crystal; space group; theory; electron band mass [m_e]
Mn3O2(OH)2; I213; ML-r²SCAN+U; 0.6
SiBi3Pt3F25; Immm; ML-r²SCAN; 1.9
KSnMnCl6; C2; ML-r²SCAN+U+rVV10; 6
K3Cu3Ge2Se3S2; R3m; ML-r²SCAN+rVV10; 0.4